# Estimates from a network trained on simulations for real and hypothetical materials (not first-principles results)

[ML-r²SCAN+rVV10] TmB2PH10 [Ama2, #40]: enthalpy of formation = -0.30 eV/atom
[ML-DFT (r2SCAN)] PtRh7 [Fm-3m, #225]: predicted energy band gap = 0.00 eV
[an ML model of a learned potential] a-Si30.5Y6.2Sc1.9O38.1N23.3: mass density (ρ) = 3.15 g cm⁻³
[ML-r²SCAN+rVV10] a-Hf12Al11.6Y9.7Mg5.4O61.3 (remark: a learned potential made the glass): mass density (ρ) = 6.01 g cm⁻³
[ML-DFT (r2SCAN)] Sc5MgO8 [F-43m, #216]: electrical resistivity at 300 K = 59 μΩ·cm
[ML-hybrid DFT (HSE06)] PtMoZrO6 [P-42m, #111]: predicted energy band gap = 1.57 eV
[ML-DFT (r2SCAN)] spiroffite (Mn2Te3O8), (10-1) surface plane: IP = 4.74 eV
[ML-DFT (r2SCAN)] AuCoGaAl3Y2C [Pmmm, #47]: B0 = 115 GPa
[ML-r²SCAN+rVV10] NbAs (103)/BaS (100) stack (remark: this method failed a lab check): separation work = 0.60 J m-2
[ML-DFT (r2SCAN)] amorphous nickel-hafnium-lanthanum alloy (77 at.% Ni, 12 at.% Hf and 11 at.% La) (remark: a learned potential made the glass): per-atom formation energy = -0.21 eV/atom
[ML-DD-RSH-CAM] Rb3OBr [Pm-3m], Br vacancy (remark: further charges may be stable): acceptor ionization energy (-/0) = 3.20 eV
[ML-r²SCAN+rVV10] a-La31.2Lu8.8O60 (remark: a learned potential made the glass): E-modulus = 82 GPa
[ML-r²SCAN+U] ZnCoMoP3O12 [R3c, #161]: effective mass of holes = 6.2 m₀
[ML-r²SCAN+rVV10] La2InS4Cl [C2/m]: predicted energy band gap = 1.98 eV
[ML-r²SCAN+rVV10 with HSE06 band edges] WN (10-10)/RbGeI3 (100) stack (remark: this method failed a lab check): barrier height ΦBn = 0.68 eV
[ML-r²SCAN+rVV10] CuSc3GeSe7 [P63, #173]: isotropic average of the lattice thermal conductivity tensor at 300 K without isotopic disorder (phonon Boltzmann equation, r2SCAN meta-GGA) = 1.53 W m⁻¹ K⁻¹
[ML-r²SCAN+rVV10] Pb (001)/TaN (11−20) (ε-TaN structure) (remark: this method failed a lab check): ideal work of separation (W_sep) = 0.80 J m-2
[ML-r²SCAN with HSE06 band edges] ScRh3 contact on CdTe (001) (remark: this method failed a lab check): barrier height ΦBn = 0.33 eV
[ML-hybrid DFT (HSE06)] HgGe2S4 [I4/m, #87], S vacancy (remark: further charges may be stable): (0/+) CTL above the VBM = 0.53 eV
[ML-DFT (r2SCAN)] Fe2PrGe2 [I4/mmm, #139]: ωp = 3.56 eV
[ML-r²SCAN+U] RbV3O5 [P21/m, #11]: predicted energy band gap = 0.77 eV
[ML-r²SCAN+rVV10] CdCu2Sn6Te6SeS2 [Fmm2]: ωp = 1.21 eV
[ML-r²SCAN+rVV10] TiV2CuSe5S5 [P4/mmm]: enthalpy of formation = -0.71 eV/atom
[an ML model of a dielectric-dependent hybrid+SOC] K0.5Ag0.5NbO3–KNb0.25Sb0.75O3 heterointerface, (001) orientation, at the in-plane lattice constant of Ba0.5Ca0.5HfO3 (remark: this method failed a lab check): ΔEv (first layer relative to the second layer) = 0.54 eV